amorphous Si₀.₈₈Mg₀.₁₂O₁.₄₆N₀.₂₈ | ML-r2SCAN (remark: a learned potential made the glass) | energy of formation -2.6 eV atom⁻¹
amorphous La₂O₃-SiO₂-Al₂O₃ (molar ratio 45.1:49.6:5.3) | ML-r2SCAN (remark: a learned potential made the glass) | energy of formation -3.5 eV atom⁻¹
amorphous Ge12Ga7Se42S39 | ML-r2SCAN+D3 (remark: a learned potential made the glass) | energy of formation -0.1 eV atom⁻¹
amorphous Y57Sb37Mg6 oxide | ML-r2SCAN (remark: a learned potential made the glass) | energy of formation -2.9 eV atom⁻¹
amorphous Si₀.₇₆Mg₀.₁₇Ta₀.₀₇O₁.₀₇N₀.₅₃ | ML-r2SCAN (remark: a learned potential made the glass) | energy of formation -2.2 eV atom⁻¹
amorphous SiO₂-Y₂O₃-Al₂O₃-TiO₂ (molar ratio 50.4:21.6:22.3:5.8) | ML-r2SCAN (remark: a learned potential made the glass) | energy of formation -3.3 eV atom⁻¹
amorphous SiO₂-Sc₂O₃ (molar ratio 74.2:25.8) | ML-r2SCAN (remark: a learned potential made the glass) | energy of formation -3.2 eV atom⁻¹
amorphous Se22S78 | ML-r2SCAN+D3 (remark: a learned potential made the glass) | energy of formation 0.0 eV atom⁻¹